According to ML-r²SCAN+rVV10, Pt(111) on Al-ended V2AlC(0001) (211 MAX structure) (remark: this method failed a lab check) has an ideal work of separation (W_sep) of 4.81 J/m^2.
According to ML-r2SCAN, one vanadium and one hafnium atom with their lattice sites swapped in Hf3V2C (P4132, #213) (charge: 0) has a formation energy of a close antisite pair of 1.42 eV.